Machine-learning estimates, not calculations

ML-r2SCAN+rVV10 predicts that the Ca-terminated CaSnO3(010)/TiN(001) interface (remark: this method failed a lab check: a work of adhesion's change between two substrates) has a work of separation of 1.4 J/m².
ML-r2SCAN+rVV10 gives the LiCl(001)/Al(111) interface (remark: this method failed a lab check: a work of adhesion's change between two substrates) a work of separation of 0.2 J/m².
ML-r2SCAN+rVV10 predicts that SnO2(101) covered by Ti5Te4(110) (remark: this method failed a lab check: work of separation) has a work of separation of 1.6 J/m².
ML-r2SCAN+rVV10 predicts that Ni3Ge(111) covered by Ni(111) has a work of separation of 4.5 J/m².
ML-r2SCAN+rVV10 predicts that Ag3Sn(100) covered by ZrSiSe(001) has a work of separation of 0.6 J/m².
ML-r2SCAN+rVV10 predicts that PbCl2(001) covered by SiC(110) [F-43m] has a work of separation of 0.9 J/m².
ML-r2SCAN+rVV10 predicts that SrMg2Sb2(0001) covered by WSi2(001) (remark: this method failed a lab check: work of separation) has a work of separation of 1.3 J/m².
ML-r2SCAN+rVV10 predicts that BaTiF6(01-12) covered by Sr2SnS4(010) has a work of separation of 0.6 J/m².
ML-r2SCAN+rVV10 predicts that P63/mmc MnTe(0001) on P63/mmc MoS2(0001) has a work of separation of 0.2 J/m².
ML-r2SCAN+rVV10 predicts that Mn5Ge3(10-10) covered by ZrRu(100) has a work of separation of 3.8 J/m².
ML-r2SCAN+rVV10 predicts that Fm-3m InTe(100) on Immm CsS(101) (remark: this method failed a lab check: work of separation) has a work of separation of 0.3 J/m².
ML-r2SCAN+rVV10 predicts that Pnnm Pd2B(110) on P3121 GeO2(10-10) (remark: this method failed a lab check: work of separation) has a work of separation of 2 J/m².